junction between MgSe and GaAs0.125Sb0.875 (substrate: InAs(001)) | ML-HSE06 + spin-orbit coupling (remark: this method failed a lab check) | conduction band offset (GaAs0.125Sb0.875 relative to MgSe) -0.42 eV
junction between Al0.875Ga0.125N and In0.375Ga0.625N (substrate: GaN(0001)) | ML-HSE06 + spin-orbit coupling (remark: this method failed a lab check) | conduction band offset (In0.375Ga0.625N relative to Al0.875Ga0.125N) -1.58 eV